ML-r2SCAN+D3 predicts that amorphous Sb24Si29Se19S28 (remark: a learned potential made the glass) has an estimated gap without tail states of 1.68 eV.

ML-hybrid DFT (HSE06) gives Al17.2Mg12Sc11.2Sr2.6O57.1 glass (remark: a learned potential made the glass) an estimated electronic gap counting tail states of 5.07 eV.

ML-hybrid DFT (HSE06) predicts that arsenic-selenium-sulfur glass (28 at.% As, 65 at.% Se and 7 at.% S) (remark: a learned potential made the glass) has an estimated gap without tail states of 2.19 eV.

ML-hybrid DFT (HSE06) gives Si20.5Al12.4Ti2.5O64.6 glass (remark: a learned potential made the glass) an estimated electronic gap counting tail states of 4.63 eV.

ML-r2SCAN+D3 gives gallium-silicon-tellurium-selenium glass (13 at.% Ga, 9 at.% Si, 54 at.% Te and 24 at.% Se) (remark: a learned potential made the glass) an estimated gap without tail states of 1.10 eV.

ML-r2SCAN+D3 gives silicon-tellurium-selenium glass (39 at.% Si, 53 at.% Te and 8 at.% Se) (remark: a learned potential made the glass) an estimated gap without tail states of 1.45 eV.

ML-DFT (r2SCAN) gives amorphous Si53Y35Mg12 oxide (remark: a learned potential made the glass) an estimated electronic gap counting tail states of 4.62 eV.

ML-r2SCAN+D3 gives amorphous Ge23S45Se32 (remark: a learned potential made the glass) an estimated gap without tail states of 2.12 eV.

ML-hybrid DFT (HSE06) gives Y18.7Al18.3Sr3.7O59.3 glass (remark: a learned potential made the glass) an estimated electronic gap counting tail states of 5.05 eV.

ML-DFT (r2SCAN) gives Si21.6Al16.3O50.9N11.2 glass (remark: a learned potential made the glass) an estimated electronic gap counting tail states of 3.78 eV.

ML-DFT (r2SCAN) predicts that a-SiMgAlTiO$_x$N$_y$ (Si:Mg:Al:Ti = 37:30:19:14, O:N = 67:33) (remark: a learned potential made the glass) has an estimated electronic gap counting tail states of 2.33 eV.

ML-hybrid DFT (HSE06) gives amorphous Se91Mg9 oxide (remark: a learned potential made the glass) an estimated electronic gap counting tail states of 4.24 eV.